Values estimated by a neural network for possibly hypothetical materials (not simulated directly).

Calculations on Tl2CrFe2Co4O12 (space group C2/m) with ML-r²SCAN+U yield a hole mass of 2.81 m_e. With ML-r²SCAN+rVV10, averaged at 300 K, we obtain for C16H16ClNO2S2 (space group Pc) a mean hole mass of 10.5 mₑ. With ML-r²SCAN+U, we obtain for In2CuO4 (space group Imma) a hole mass of 3.9 m_e. With ML-r2SCAN, we obtain for AlCdLiF6 (space group P-31c) a hole mass of 5.2 m_e. Calculations on U3Ac5Na3Rb2Te2O25 (space group C2/c) with ML-r2SCAN yield a hole mass of 7.0 m_e. Calculations on C12H14CdI2N2 (space group C2/c) with ML-r²SCAN+rVV10 yield a hole mass of 3.5 m_e. Calculations on GaInFr2TeO8 (space group Pma2) with ML-r2SCAN yield a hole mass of 8.7 m_e. With ML-r2SCAN, we obtain for AuOs2Zr3Sb3 (space group Imm2) a hole mass of 0.98 m_e.